Values estimated by a neural network.

* Mg14CdZnO16 (space group Pmmm): ML-r2SCAN and PBEsol ΣI_IR 19747 km/mol
* BaNiF₅ (barium nickel fluoride) (space group No. 19): ML-r2SCAN+U and HSE06 ΣI_IR 1535 km/mol